# Predictions of a model fitted to DFT for materials that may not exist (not calculations)

[ML-DFT-r2SCAN] Si83C12N5 glass (at.%, 2.215 g/cm3) (remark: a learned potential made the glass): εs = 17
[ML-DFT-r2SCAN] Sr3Ac2PuN6 [C2/m]: predicted bandgap = 0.4 eV
[ML-DFT-r2SCAN] Zn3MoO9 [Aea2], temperature: 300: lattice contribution to the thermal conductivity at room temperature (directional average, single isotope per element, r2SCAN + BTE) = 1.4 W m-1 K-1
[ML-DFT-r2SCAN] La4Mg3Co2 [P2/m], interchange of one Mg atom and one La atom, charge: 0: formation energy of a close antisite pair = 0.8 eV
[ML-r2SCAN+rVV10] amorphous Al60Si24Hf16 oxynitride with 50% N (remark: a learned potential made the glass): density ρ = 4.4 g/cm^3
[ML-HSE06 + SOC] GaAs/In0.5625Ga0.4375As0.9375Sb0.0625 on InAs0.6875P0.3125(001) (remark: this method failed a lab check): valence band offset (first layer relative to the second layer) = 0.1 eV
[an ML model of the study of a defect (r2SCAN+rVV10, against HSE06's band edges)] ordered GeTe0.5S0.5 [P1], Cu in an interstitial position (remark: further charges may be stable): energy of formation of the defect with the Fermi energy at the gap centre, in the growth limit that favours it = 0.9 eV
[ML-r2SCAN with HSE06 band edges] W2B in contact with Ga2AsSb(110) (remark: this method failed a lab check): n-SBH = 0.0 eV
[ML-DFT-r2SCAN] Na5Co2S4I [P3m1]: effective mass (holes) = 4 mₑ
[ML-r2SCAN+rVV10 with HSE06 band edges] SbPO3 [P2_1/c], P interstitial (remark: further charges may be stable): (0/−1) CTL above the VBM = 2.6 eV
[ML-DFT-r2SCAN] Hf4Rh7Ge6 [Im-3m]: intrinsic resistivity at 300 K = 78 μΩ-cm
[ML-r2SCAN+rVV10] Ga0.63Al0.24La0.13O1.186N0.209 glass (remark: a learned potential made the glass): modulus of elasticity = 114 GPa
[ML-DFT-HSE06] Y6Mg10In2SnN16 [P-42_1c]: predicted bandgap = 2.3 eV
[ML-DFT-r2SCAN] Zn8Al [Immm]: predicted bandgap = 0.0 eV
[ML-DFT-r2SCAN] AgCuCdSiSe4 [Cm]: G-modulus = 19 GPa
[ML-DFT-r2SCAN] FeNi2Pd9 [P4/mmm]: ωp = 5.5 eV